Estimated by a model fitted to DFT

| formula | space group | system | functional | remark | result |
|---|---|---|---|---|---|
| beta-Si<sub>3</sub>N<sub>4</sub> | - | phosphorus-phosphorus pair (P<sub>Si</sub>–P<sub>N</sub>) | surrogate HSE06 hybrid DFT | - | pairing energy (positive if bound) for P<sub>N</sub><sup>0</sup> + P<sub>Si</sub><sup>3-</sup> → (P<sub>N</sub>-P<sub>Si</sub>)<sup>3-</sup> 1.76 eV |
| zinc-blende GaAs | F-43m | As on Ga's site next to Fe on Ga's site | ML-estimated HSE06 hybrid DFT | shallow levels aren't counted | (+/0) CTL below the CBM 0.67 eV |
| rutile GeO2 | P42/mnm | C on O's site next to Si on Ge's site | ML-HSE06 hybrid DFT | - | pairing energy (positive if bound) for E<sub>F</sub> at midgap 0.15 eV |
| Si<sub>2</sub>N<sub>2</sub>O | Cmc2<sub>1</sub>, orthorhombic | titanium-nitrogen pair (Ti<sub>Si</sub>–N<sub>O</sub>) | surrogate HSE06 hybrid DFT | shallow levels aren't counted | (-/2-) CTL above the VBM 5.59 eV |
| SiC | P6<sub>3</sub>mc, hexagonal | diffusion of interstitial phosphorus, 4H, q=+5 | estimated r2SCAN meta-GGA | - | migration barrier 2.82 eV |
| monoclinic HfO<sub>2</sub> | P2<sub>1</sub>/c, monoclinic | nickel-fluorine pair (Ni<sub>i</sub>–F<sub>O</sub>) | surrogate HSE06 hybrid DFT | - | pairing energy (positive if bound) for F<sub>O</sub><sup>+</sup> + Ni<sub>i</sub><sup>0</sup> → (F<sub>O</sub>-Ni<sub>i</sub>)<sup>+</sup> 0.21 eV |
| InP | F-43m | Cl migration by the vacancy mechanism, zinc-blende, on P's site, paired with a vacancy of P, charge +3 | ML-estimated HSE06 hybrid DFT | - | migration barrier 2.31 eV |
| ZnO | - | scandium-chlorine pair (Sc<sub>Zn</sub>–Cl<sub>O</sub>) | ML-predicted HSE06 hybrid DFT | - | pairing energy (positive if bound) for neutral pair from neutral constituents -0.75 eV |
| diamond (C) | - | manganese-fluorine pair (Mn<sub>i</sub>–F<sub>C</sub>) | ML-estimated HSE06 hybrid DFT | shallow levels aren't counted | (2+/+) CTL above the VBM 0.44 eV |
| InGaZnO<sub>4</sub> | P2/m, monoclinic | oxygen-vacancy pair (O<sub>i</sub>–Va<sub>In</sub>), chemically ordered alloy | ML-HSE06 hybrid DFT | - | pairing energy (positive if bound) for Va<sub>In</sub><sup>0</sup> + O<sub>i</sub><sup>+</sup> + h⁺ → (Va<sub>In</sub>-O<sub>i</sub>)<sup>2+</sup> 2.72 eV |
| LaAlO<sub>3</sub> | R-3c, rhombohedral | diffusion of interstitial gold, rhombohedral, q=+1 | surrogate r2SCAN meta-GGA | - | migration barrier 1.11 eV |
| wurtzite BeO | P63mc | C on O's site next to In on Be's site | ML-predicted HSE06 hybrid DFT | shallow levels aren't counted | (+/0) CTL below the CBM 6.46 eV |
| h-BN | - | iron-boron pair (Fe<sub>i</sub>–B<sub>N</sub>) | estimated HSE06 hybrid DFT | shallow levels aren't counted | (0/-) CTL above the VBM 4.3 eV |
| In<sub>2</sub>O<sub>3</sub> | Ia-3, cubic | diffusion of interstitial nickel, bixbyite, q=+1 | estimated r2SCAN meta-GGA | - | migration barrier 0.67 eV |
| zircon-type HfSiO<sub>4</sub> | - | carbon-boron pair (C<sub>O</sub>–B<sub>Si</sub>) | ML-predicted HSE06 hybrid DFT | shallow levels aren't counted | (0/-) CTL above the VBM 4.01 eV |
| TiO2 | I41/amd | Pd migration by the interstitial mechanism, anatase, charge +4 | ML-r2SCAN meta-GGA | - | migration barrier 1.47 eV |
| Si | - | cobalt-carbon pair (Co<sub>i</sub>–C<sub>i</sub>) | estimated HSE06 hybrid DFT | shallow levels aren't counted | (+/0) CTL above the VBM 0.53 eV |
| LiTaO3 | R3c | H migration by the interstitial mechanism, rhombohedral, charge -1 | surrogate r2SCAN meta-GGA | - | migration barrier 0.74 eV |
| alpha-Al2O3 | R-3c | B on Al's site next to C on O's site | ML-HSE06 hybrid DFT | - | pairing energy (positive if bound) for B<sub>Al</sub><sup>0</sup> + C<sub>O</sub><sup>-</sup> → (B<sub>Al</sub>-C<sub>O</sub>)<sup>-</sup> 1.1 eV |
| CaF<sub>2</sub> | Fm-3m, cubic | diffusion of interstitial palladium, fluorite-type, q=+2 | estimated r2SCAN meta-GGA | - | migration barrier 2.09 eV |
| Pt | Fm-3m | N migration by the vacancy mechanism, fcc, on Pt's site, paired with a vacancy of Pt | surrogate r2SCAN meta-GGA | - | migration barrier 0.96 eV |
| HfZrO<sub>4</sub> | Pc, monoclinic | cobalt-antimony pair (Co<sub>i</sub>–Sb<sub>Hf</sub>), chemically ordered alloy | ML-HSE06 hybrid DFT | shallow levels aren't counted | (3+/2+) CTL above the VBM 2.48 eV |
| monoclinic ZrO2 | P21/c | B on Zr's site next to Ga on Zr's site | estimated HSE06 hybrid DFT | - | pairing energy (positive if bound) for B<sub>Zr</sub><sup>+</sup> + Ga<sub>Zr</sub><sup>0</sup> → (B<sub>Zr</sub>-Ga<sub>Zr</sub>)<sup>+</sup> 1.36 eV |
| ZrSiO<sub>4</sub> | I4<sub>1</sub>/amd, tetragonal | nitrogen-lithium pair (N<sub>i</sub>–Li<sub>i</sub>) | ML-predicted HSE06 hybrid DFT | shallow levels aren't counted | (3+/2+) CTL above the VBM 1.38 eV |